# A fitted model's guesses for possibly hypothetical materials (not first-principles results)

| Crystal | Symmetry | Case | Method | Heat of solution from its element [eV] |
|---|---|---|---|---|
| Ir (iridium) | Fm-3m, #225 | isolated Sc solute atom | ML-r²SCAN | -2.41 |
| Ni | Pm-3n | dilute Ag solute | ML-r²SCAN | 1.22 |
| Ti (titanium) | P63/mmc, #194 | isolated Al solute atom | ML-r²SCAN | -1.01 |
| Rh (metallic rhodium) | P63/mmc, #194 | isolated Ga solute atom | ML-r²SCAN | -1.21 |
| beta-calcium metal | - | isolated Ga solute atom | ML-r²SCAN | -0.30 |
| Pd | Fm-3m | dilute Cu solute | ML-r²SCAN | -0.19 |
| Mn (elemental manganese) | P63/mmc, #194 | isolated Si solute atom | ML-r²SCAN | -0.80 |